Estimates, from a fitted model

# ML-estimated electrical resistivity [μΩ cm]; ML-estimated thermal conductivity λ [W/(m K)]; ML-estimated melting point [K]
P4/mbm Ce3Si2: 223 1.4 1579
TbAg4Sn2: 48.1 16 1157
SrTi2Al9: 42.6 20 1522
Ti4GeN3: 53 21 2480
HoGa2GePt3: 70 12 1513
Mn2GeC: 75 14 1422
Nd2Ga2C: 115 7.1 1602
CaAl1.98Ga0.02Ge2: 110 5.5 1272